Approximate values from a learned model (not first-principles results):

Ni12Y2Ge7 (#166) / ML-DFT (r2SCAN) / ħω_p (max) 3.15 eV
SnPd3Ba3 (#164) / ML-DFT (r2SCAN) / ħω_p (max) 2.71 eV
Nb2AuSe4 (#156) / ML-r2SCAN+rVV10 / ħω_p (max) 2.77 eV
Au3PtMg2La3 (#143) / ML-DFT (r2SCAN) / ħω_p (max) 3.40 eV
Al4CuRhY2 (#38) / ML-DFT (r2SCAN) / ħω_p (max) 4.57 eV
BiPdMg (#129) / ML-DFT (r2SCAN) / ħω_p (max) 5.51 eV
CuNi2Y6 (#71) / ML-DFT (r2SCAN) / ħω_p (max) 1.83 eV
AlPd8La3 (#160) / ML-DFT (r2SCAN) / ħω_p (max) 2.51 eV
HgPdRhTi (#119) / ML-DFT (r2SCAN) / ħω_p (max) 6.08 eV
ordered W0.5Mo0.5Rh2 (#12) / ML-DFT (r2SCAN) / ħω_p (max) 6.78 eV
NiSmAs (#187) / ML-DFT (r2SCAN) / ħω_p (max) 3.69 eV
Mg2V2In (C2/m) / ML-DFT (r2SCAN) / ħω_p (max) 3.06 eV
As2PdRu2 (#2) / ML-DFT (r2SCAN) / ħω_p (max) 3.31 eV
PdY3C (#63) / ML-DFT (r2SCAN) / ħω_p (max) 2.70 eV
Ta3Mo2Ir (Cmmm) / ML-DFT (r2SCAN) / ħω_p (max) 4.67 eV
RuNi2Zr (#123) / ML-DFT (r2SCAN) / ħω_p (max) 4.94 eV
BaSi15 (#2) / ML-r2SCAN+rVV10 / ħω_p (max) 1.91 eV
O2LaAg6 (#191) / ML-DFT (r2SCAN) / ħω_p (max) 4.76 eV
MgSc2 (#140) / ML-DFT (r2SCAN) / ħω_p (max) 2.98 eV
CuGe2P3 (#44) / ML-DFT (r2SCAN) / ħω_p (max) 0.98 eV
PdRuZr4 (#123) / ML-DFT (r2SCAN) / ħω_p (max) 4.31 eV
GaPd3Y2Ge4 (#115) / ML-DFT (r2SCAN) / ħω_p (max) 4.79 eV
Mn2SmSi2 (#139) / ML-DFT (r2SCAN) / ħω_p (max) 2.78 eV
Ga2Ru2Eu (#139) / ML-DFT (r2SCAN) / ħω_p (max) 3.70 eV
YAg4In3 (P63/m) / ML-DFT (r2SCAN) / ħω_p (max) 4.56 eV
PdCoZr2 (#12) / ML-DFT (r2SCAN) / ħω_p (max) 3.14 eV
PtY2Se4 (#123) / ML-r2SCAN+rVV10 / ħω_p (max) 4.81 eV
Cu4Zr3Y (#123) / ML-DFT (r2SCAN) / ħω_p (max) 3.88 eV
WZr2Ge2 (#127) / ML-DFT (r2SCAN) / ħω_p (max) 2.59 eV
Al5RhNi6 (#65) / ML-DFT (r2SCAN) / ħω_p (max) 4.60 eV
Ag3CuPt12 (#84) / ML-DFT (r2SCAN) / ħω_p (max) 5.31 eV
Ag2TeS4 (Pbam) / ML-r2SCAN+rVV10 / ħω_p (max) 3.11 eV